A fitted model's guesses for known or invented materials (not first-principles results):

[ML-DFT-HSE06] ZnAlCrO4 in No. 62: predicted band gap = 4.75 eV
[ML-DFT-HSE06] RaErCuSe3 in No. 63 (remark: 4f levels left out): predicted band gap = 1.87 eV
[ML-DFT-HSE06] Ce5NiAs4 in No. 221: predicted band gap = 0.00 eV
[ML-DFT-HSE06] Sr6Cu11F34 in No. 2: predicted band gap = 4.56 eV
[ML-DFT-HSE06] Fe2Cu2O5 in No. 46: predicted band gap = 2.57 eV
[ML-DD-RSH-CAM with spin-orbit coupling] Ac3O4At in No. 123: predicted band gap = 4.26 eV
[ML-DFT-HSE06] Sr2ZnAsP in No. 59: predicted band gap = 0.81 eV
[ML-DFT-HSE06] ZnAs4S7 in No. 12: predicted band gap = 1.19 eV